Machine-learning estimates (not first-principles results):

Compound  Symmetry  Theory  Surface energy [J m⁻²]
(01-2) PbHf6O13 surface  P-1  ML-r²SCAN  0.99